# Neural-network predictions for real and hypothetical materials

We ran ML-r2SCAN+rVV10 on MgCdIn4CoSi [P4/mmm] and found that its imaginary part of the dielectric constant due to interband transitions at 3 eV is 16.8. We ran ML-r²SCAN on Ti2CdCo2AgGe4Pd [P1] and found that its imaginary part of the dielectric constant due to interband transitions at 3 eV is 19.0. When Y6Sn2OI [Fm-3m] is calculated with ML-r²SCAN, the imaginary part of the dielectric constant due to interband transitions at 3 eV is 10.2. When YPt2Te3 [P21/m] is calculated with ML-r²SCAN, the imaginary part of the dielectric constant due to interband transitions at 3 eV is 10.3. We ran ML-r²SCAN on rhombohedral LaMg2Ag2Al2 [R-3m] and found that its imaginary part of the dielectric constant due to interband transitions at 3 eV is 12.6. When tetragonal NdCoGe3 [I4mm] is calculated with ML-r²SCAN, the imaginary part of the dielectric constant due to interband transitions at 3 eV is 17.7. When orthorhombic Te8Pd4Rh9Se16 [Pmm2] is calculated with ML-r²SCAN, the imaginary part of the dielectric constant due to interband transitions at 3 eV is 15.0. When InCu28Ni7Ag2Au15 [C2/m] is calculated with ML-r²SCAN, the imaginary part of the dielectric constant due to interband transitions at 3 eV is 8.5. When trigonal Mn15Ag7As7Pb7 [P-3m1] is calculated with ML-r²SCAN, the imaginary part of the dielectric constant due to interband transitions at 3 eV is 14.2. When tetragonal La2Cu3AuP4 [P-4m2] is calculated with ML-r²SCAN, the imaginary part of the dielectric constant due to interband transitions at 3 eV is 15.3. When orthorhombic La15Zr15Ga3Pd4 [Imma] is calculated with ML-r²SCAN, the imaginary part of the dielectric constant due to interband transitions at 3 eV is 12.3. We ran ML-r²SCAN on tetragonal La2CoCa10 [I4/mmm] and found that its imaginary part of the dielectric constant due to interband transitions at 3 eV is 3.74. When tetragonal Sr2SGa3Tl4 [P-4m2] is calculated with ML-r²SCAN, the imaginary part of the dielectric constant due to interband transitions at 3 eV is 14.1. We ran ML-r²SCAN on Y9Sc3In2Sn6 [P4/mmm] and found that its imaginary part of the dielectric constant due to interband transitions at 3 eV is 11.7. When cubic Mo12Ge [Im-3] is calculated with ML-r²SCAN, the imaginary part of the dielectric constant due to interband transitions at 3 eV is 27.3. When orthorhombic Mg2Cu3Ga2 [Cmcm] is calculated with ML-r²SCAN, the imaginary part of the dielectric constant due to interband transitions at 3 eV is 11.8.